## V₄Pt₂CIn in #164
ML-r²SCAN results
imaginary part of the dielectric constant due to interband transitions at 1.25 eV: 36.0

## ZrRh₂IrB in #123
ML-r²SCAN results
imaginary part of the dielectric constant due to interband transitions at 1.25 eV: 22.4

## Ag3BiTe4 in P2/m
ML-r2SCAN+rVV10 results
imaginary part of the dielectric constant due to interband transitions at 1.25 eV: 21.3

## LaPdFe₃ in #107
ML-r²SCAN results
imaginary part of the dielectric constant due to interband transitions at 1.25 eV: 33.3

## SrAmVO₄ in #107
ML-r2SCAN+U results
imaginary part of the dielectric constant due to interband transitions at 1.25 eV: 2.27

## Ba2YIr in Pnma
ML-r²SCAN results
imaginary part of the dielectric constant due to interband transitions at 1.25 eV: 19.7

## Mg₃Ir₂In₃ in #189
ML-r²SCAN results
imaginary part of the dielectric constant due to interband transitions at 1.25 eV: 32.9

## Y8Ge3AsSe4 in R-3m
ML-r²SCAN results
imaginary part of the dielectric constant due to interband transitions at 1.25 eV: 9.1

## PdCa₂Mn in #63
ML-r²SCAN results
imaginary part of the dielectric constant due to interband transitions at 1.25 eV: 22.9

## Mg₂Rh₅AuB₂ in #127
ML-r²SCAN results
imaginary part of the dielectric constant due to interband transitions at 1.25 eV: 25.2

## La₂Sc₃Nb₁₀Al₈Ga₁₂ in #139
ML-r²SCAN results
imaginary part of the dielectric constant due to interband transitions at 1.25 eV: 28.5

## V₆As₃OIn₂ in #12
ML-r2SCAN+rVV10 results
imaginary part of the dielectric constant due to interband transitions at 1.25 eV: 22.8

## Nb₂PdAl in #123
ML-r²SCAN results
imaginary part of the dielectric constant due to interband transitions at 1.25 eV: 32.6

## Dy₂Ti₃Bi₄ in #14
ML-r²SCAN results
imaginary part of the dielectric constant due to interband transitions at 1.25 eV: 21.2

## Sr₂AgGeSi₂ in #69
ML-r²SCAN results
imaginary part of the dielectric constant due to interband transitions at 1.25 eV: 9.9

## ScSn in P63/mmc
ML-r²SCAN results
imaginary part of the dielectric constant due to interband transitions at 1.25 eV: 21.5

## CdYTi2O5 in P4/mmm
ML-r2SCAN+U results
imaginary part of the dielectric constant due to interband transitions at 1.25 eV: 2.31

## Rh2Zn4SiRu3 in P-4m2
ML-r²SCAN results
imaginary part of the dielectric constant due to interband transitions at 1.25 eV: 23.2

## Ga₆Cu₃SnRh in #63
ML-r²SCAN results
imaginary part of the dielectric constant due to interband transitions at 1.25 eV: 46.9

## Hf₂NiBi₆ in #12
ML-r²SCAN results
imaginary part of the dielectric constant due to interband transitions at 1.25 eV: 35.6

## Ca2BiCuN in P4/mmm
ML-r²SCAN results
imaginary part of the dielectric constant due to interband transitions at 1.25 eV: 3.68

## Pd₂SiB in #31
ML-r²SCAN results
imaginary part of the dielectric constant due to interband transitions at 1.25 eV: 18.9

## ThMn₃Ga₂B₃Pd₁₂ in #191
ML-r²SCAN results
imaginary part of the dielectric constant due to interband transitions at 1.25 eV: 29.6

## HgBiGe in #156
ML-r2SCAN+rVV10 results
imaginary part of the dielectric constant due to interband transitions at 1.25 eV: 50.1

## Hf5TiAg2 in I4/mcm
ML-r²SCAN results
imaginary part of the dielectric constant due to interband transitions at 1.25 eV: 37.1

## SrScPt2In in I-4m2
ML-r²SCAN results
imaginary part of the dielectric constant due to interband transitions at 1.25 eV: 16.6

## V₄InC₂P in #187
ML-r²SCAN results
imaginary part of the dielectric constant due to interband transitions at 1.25 eV: 27.2

## BaLaPt4Sn2 in P-6m2
ML-r²SCAN results
imaginary part of the dielectric constant due to interband transitions at 1.25 eV: 12.3

## ScYbMgAs2 in Cmc21
ML-r2SCAN+rVV10 results
imaginary part of the dielectric constant due to interband transitions at 1.25 eV: 9.0

## NbNi₁₂Ge₃ in #123
ML-r²SCAN results
imaginary part of the dielectric constant due to interband transitions at 1.25 eV: 66

## Si₂Ni₃Pd₃ in #47
ML-r²SCAN results
imaginary part of the dielectric constant due to interband transitions at 1.25 eV: 54.8

## MoV₆W₅ in #71
ML-r²SCAN results
imaginary part of the dielectric constant due to interband transitions at 1.25 eV: 22.7